Estimates from a network trained on simulations for known or invented materials:

When MgCo2Ga (space group P4/mmm) is calculated with ML-DFT-r2SCAN, the estimated energy band gap is 0.00 eV.

We ran ML-TASK on Ba2CaO3 (space group Cmmm) and found that its estimated energy band gap is 3.55 eV.

We ran an ML model of a dielectric-dependent hybrid + spin-orbit coupling on β-Al0.75Ga1.25O3/β-Al1.5Ga0.5O3 on β-AlGaO3(001) (remark: this method failed a lab check) and found that its valence band offset (β-Al0.75Ga1.25O3 relative to β-Al1.5Ga0.5O3) is 0.22 eV.

When Ca2CuTeO6 (space group P21/c) is calculated with ML-DFT-HSE06, the estimated energy band gap is 3.53 eV.

We ran ML-DFT-r2SCAN on Dy and Se on each other's sites in Dy7As3Se6 (space group P-31m) (charge: 0) and found that its site-exchange energy for two neighboring atoms is 7.14 eV.

When amorphous (MgO)0.575(SiO2)0.276(Al2O3)0.109(Y2O3)0.04 is calculated with ML-DFT-r2SCAN (remark: a learned potential made the glass), the estimated energy gap including band tails is 4.09 eV.

When Ag3Ru2O5 (space group P63/mcm) is calculated with ML-r2SCANh, the static dielectric constant is 13.0.

When 1L BiOCl on a Ru(10-10) electrode is calculated with ML-r2SCAN+rVV10 with HSE06 band edges (remark: this method failed a lab check), the n-type Schottky barrier height is -0.29 eV.

When YbTe (ytterbium telluride) (space group P63/mmc) is calculated with ML-r2SCAN+rVV10 (remark: without LO-TO splitting), the maximum zone-center phonon frequency (no LO-TO splitting) is 137 1/cm.

When Dy2CdS4 (space group Fd-3m) is calculated with ML-TASK (remark: 4f levels left out), the estimated energy band gap is 2.37 eV.

We ran ML-DFT-HSE06 on N_S in ZnP2S6 (space group C2/c) (remark: further charges may be stable) and found that its (0/−1) CTL above the VBM is 0.53 eV.

When F_O in YBS3O12 (space group C2/c) (in the growth that favours it most) is calculated with ML-r2SCAN with HSE06 band edges (remark: further charges may be stable), the ΔHf (EF = E_VBM + Eg/2) is 1.28 eV.

When Ga32O47 (space group P2) is calculated with ML-DFT-HSE06, the estimated energy band gap is 3.56 eV.

We ran ML-DFT-r2SCAN on Ag2PdO3 (space group P63cm) and found that its estimated energy band gap is 0.44 eV.

When amorphous Hf81Mg19 oxynitride with 64% N is calculated with ML-DFT-r2SCAN (remark: a learned potential made the glass), the static relative permittivity is 23.7.

We ran ML-DFT-r2SCAN on LiMg2GaSb4(011) (space group Pc) and found that its specific surface energy is 0.42 J/m².